These calculated values have been blurred a little, so none is exact

HfO2 (Pca21), Sc on Hf's site next to Ta on Hf's site by approximate HSE06 (remark: some electrons of Sc_Hf–Ta_Hf(-6) may be the host's own; Sc_Hf–Ta_Hf(-6) may not be converged; some electrons of Sc_Hf–Ta_Hf(-8) may be the host's own; Sc_Hf–Ta_Hf(-8) may not be converged) => (8−/6−) charge transition level above the VBM 5.33 eV
4H-SiC (P6_3mc), Ge(Si)-Si(C) pair by approximate HSE06 (remark: Ge_Si–Si_C(+1) can rearrange into a lower defect) => Eb (energy released on pairing) for Ge(Si)× + Si(C)• -> (Ge(Si)-Si(C))• 0.51 eV
diamond cubic Si (Fd-3m), Sn on Si's site next to interstitial Cr by approximate HSE06 => Eb (energy released on pairing) for neutral defects 0.32 eV
hexagonal GaN, C(Ga)-Sn(Ga) pair by approximate HSE06 => Eb (energy released on pairing) for C(Ga)• + Sn(Ga)• + 2 e⁻ -> (C(Ga)-Sn(Ga))× 1.63 eV